Al$_{3}$CuP$_{2}$Se$_{2}$ in Cmm2, no. 35, neutral Cu vacancy defect, in the copper-rich limit by ML-r2SCAN -> formation energy 0.48 eV
CoTaAs in Pnma, no. 62, neutral As vacancy defect, in the arsenic-rich limit by ML-r2SCAN -> formation energy 2.05 eV
In$_{4}$CoGe$_{2}$Rh in Fm-3m, no. 225, neutral Ge vacancy defect, in the germanium-rich limit by ML-r2SCAN -> formation energy 0.19 eV
Ag$_{6}$Cd$_{2}$DyLa$_{3}$ in P1, no. 1, neutral Cd vacancy defect, in the cadmium-rich limit by ML-r2SCAN -> formation energy 1.22 eV
HfSi$_{2}$O$_{6}$ in P-31m, no. 162, neutral O vacancy defect, in the oxygen-rich limit by ML-r2SCAN -> formation energy 6.89 eV
Bi12HfO20 in I23, neutral Bi vacancy, Bi-rich by ML-r2SCAN -> formation energy 5.45 eV
Pd$_{9}$Ni$_{4}$Fe$_{7}$Lu$_{4}$ in P3m1, no. 156, neutral Ni vacancy defect, in the nickel-rich limit by ML-r2SCAN -> formation energy 1.06 eV
ordered Ba$_{0.75}$Sr$_{0.25}$SeO$_{4}$ in P4/n, no. 85, neutral Ba vacancy defect, in the barium-rich limit by ML-r2SCAN -> formation energy 12.31 eV
BiAu$_{3}$Pt$_{2}$Pd$_{4}$ in Imm2, no. 44, neutral Pt vacancy defect, in the platinum-rich limit by ML-r2SCAN -> formation energy 0.55 eV
Ga$_{3}$Cu$_{3}$Te$_{4}$S$_{2}$ in C2, no. 5, neutral Cu vacancy defect, in the copper-rich limit by ML-r2SCAN -> formation energy 0.15 eV
BeSrGe in Pnma, no. 62, neutral Be vacancy defect, in the beryllium-rich limit by ML-r2SCAN -> formation energy 0.69 eV
GaNi$_{5}$Sc$_{12}$ in Immm, no. 71, neutral Sc vacancy defect, in the scandium-rich limit by ML-r2SCAN -> formation energy 1.59 eV
Sn2Sr2Se in Cmc21, neutral Sn vacancy, Sn-rich by ML-r2SCAN+rVV10 -> formation energy 0.96 eV
Zn2AlO2N in Cmc21, neutral N vacancy, N-rich by ML-r2SCAN -> formation energy 3.84 eV
Mn10GaSnO18 in Pcca, neutral O vacancy, O-rich by ML-r2SCAN -> formation energy 3.23 eV
IrTiLi$_{4}$O$_{6}$ in C2, no. 5, neutral Ir vacancy defect, in the iridium-rich limit by ML-r2SCAN -> formation energy 2.65 eV